Surrogate-model predictions

ML-estimated HSE06 run on fluorite CaF2, complex of iodine substituting for fluorine and interstitial oxygen finished: binding energy of the complex formed via I_F(0) + O_i(-2) → I_F–O_i(-2) = 0.78 eV
surrogate HSE06 run on zinc-blende GaP (F-43m), nearest-neighbour configuration of an extra Cr atom between lattice sites and B on the Ga sublattice finished: binding energy of the complex formed via B_Ga(0) + Cr_i(0) → B_Ga–Cr_i(0) = 0.36 eV
ML-HSE06 run on quartz-type GeO2, Cu on Ge's site next to Ti on Ge's site finished: binding energy (positive if they attract) (between neutral defects) = 0.58 eV
surrogate HSE06 run on 2H-MoS2 (P63/mmc), Al at a Mo site next to Nb replacing a Mo atom finished: binding energy (positive if they attract) (Al_Mo(-1) + Nb_Mo(-1) → Al_Mo–Nb_Mo(-2)) = -0.44 eV
ML-predicted HSE06 run on β-gallium(III) oxide, pair made of an interstitial vanadium atom and Ge on the Ga site finished: binding energy (positive if they attract) (Fermi level at the conduction band's bottom) = 0.07 eV
ML-HSE06 run on 4H-SiC (P63mc), Mg_Si-Sn_Si complex finished: binding energy with the Fermi level at the conduction band's bottom = -0.09 eV
surrogate HSE06 run on InGaZnO4 (P2/m), Fe_Ga-Ga_Zn pair, an ordered alloy finished: binding energy (positive if they attract) (Fermi level at mid-gap) = 0.06 eV
estimated HSE06 run on diamond cubic Si (Fd-3m), Co_i-H_i complex finished: stabilization energy of the pair in Co_i(+1) + H_i(-1) → Co_i–H_i(0) = 1.27 eV
estimated HSE06 run on antiferrodistortive SrTiO3, complex of a B_Sr substitution and sodium on the strontium site finished: reaction energy gain for B_Sr(+1) + Na_Sr(-1) → B_Sr–Na_Sr(0) = 0.02 eV
surrogate HSE06 run on diamond (C), F on C's site next to N on C's site finished: energy released by the reaction F_C(0) + N_C(0) → F_C–N_C(0) = 4.98 eV
surrogate HSE06 run on zinc-blende SiGe, Bi on Si's site next to P on Ge's site, an ordered alloy finished: binding energy (positive if they attract) (Fermi level at the valence band's top) = -0.26 eV
ML-predicted HSE06 run on bulk hexagonal BN, Ca_B-Zr_B pair finished: binding energy (positive if they attract) (Ca_B(+1) + Zr_B(+1) → Ca_B–Zr_B(+2)) = 0.69 eV
estimated HSE06 run on theta-Al2O3, C_O substitutional defect with the P_Al substitutional defect as its nearest neighbour finished: E_B (neutral) = 4.33 eV
estimated HSE06 run on zinc-blende InP, extra, interstitial potassium atom beside nitrogen in place of one phosphorus atom finished: energy lowering upon pairing, N_P(0) + K_i(+1) → N_P–K_i(+1) = 0.05 eV
ML-HSE06 run on monoclinic HfO2, Si_Hf-Be_i complex finished: charge-neutral pair binding energy = 2.04 eV
ML-predicted HSE06 run on monoclinic ZrO2, Zr vacancy and the Zr vacancy side by side finished: binding energy of the -3 complex = 1.4 eV
ML-predicted HSE06 run on wurtzite GaN (P63mc), extra Mn atom between lattice sites with interstitial Mn as its nearest neighbour finished: binding energy, neutral complex from neutral partners = 0.92 eV
ML-estimated HSE06 run on ZB GaAs, complex of a H atom at an interstitial site and an extra, interstitial Mn atom finished: binding energy (positive if they attract) (Fermi level at the valence band's top) = -0.15 eV
estimated HSE06 run on anatase TiO2, Na_Ti-W_Ti complex finished: binding energy with the Fermi level at mid-gap = 0.77 eV
ML-HSE06 run on zinc-blende AlAs, first-neighbour pair formed by one Na atom in an interstitial position and the Al vacancy finished: complex binding energy, v_Al(-2) + Na_i(+1) → v_Al–Na_i(-1) = 1.3 eV
estimated HSE06 run on diamond-cubic Ge, first-neighbour pair formed by a single Be interstitial and substitutional C on the Ge site finished: binding energy (Fermi level at the conduction band's bottom) = 0.95 eV
surrogate HSE06 run on wurtzite AlN, Sc_Al-Y_Al pair finished: charge-neutral pair binding energy = -0.06 eV
ML-HSE06 run on 2H-WS2 (P63/mmc), substitutional Ta on the W sublattice next to a F interstitial finished: defect-pair binding energy for Ta_W(-1) + F_i(-1) → Ta_W–F_i(-2) = -0.35 eV
ML-predicted HSE06 run on beta-Si3N4 (P63/m), Si on N's site next to interstitial Na finished: neutral-state association energy = 3.45 eV
estimated HSE06 run on HfZrO4 (Pc), substitutional Li on the Zr sublattice next to Mg on the Hf site, an ordered alloy finished: reaction energy gain for Li_Zr(-1) + Mg_Hf(-2) → Li_Zr–Mg_Hf(-3) = 0.31 eV
ML-HSE06 run on rutile SnO2, B replacing a Sn atom paired with substitutional Ca on the Sn sublattice finished: fixed-charge binding energy for B_Sn(0) + Ca_Sn(-1) → B_Sn–Ca_Sn(-1) = 1.53 eV
ML-predicted HSE06 run on wurtzite ZnO (P63mc), nearest-neighbor pair of a N interstitial and Sr in place of one Zn atom finished: neutral complex dissociation energy = 0.2 eV
ML-estimated HSE06 run on Cu2O (Pn-3m), Cl on O's site next to Zr on Cu's site finished: binding energy (positive if they attract) (Cl_O(+1) + Zr_Cu(+1) → Cl_O–Zr_Cu(+2)) = -0.51 eV
ML-predicted HSE06 run on α-quartz SiO2, nearest-neighbor pair of a Sb_Si substitution and Na on the Si site finished: binding energy (positive if they attract) (Na_Si(-3) + Sb_Si(0) → Na_Si–Sb_Si(-3)) = 0.58 eV